Q: What does ML-r2SCAN with HSE06 band edges give for the point defect F_O in Al3O4(OH) (#2) (in the growth that favours it most) (remark: further charges may be stable)?
A: The formation energy with the Fermi level at midgap is 1.3 eV.

Task: estimate the ML-r2SCAN+U result for SrNiRuO6 (#5).
Answer: bulk modulus B 102 GPa

Task: estimate the ML model of a learned potential result for a-Si0.89Ta0.08La0.03O2.025.
Answer: density 2.7 g/cm³

Task: estimate the ML-r2SCAN+rVV10 with HSE06 band edges result for AlGaAs2(100) [zincblende (110)] deposited on Ag2MoO4(110).
Answer: valence-band offset (film minus the substrate) 1.5 eV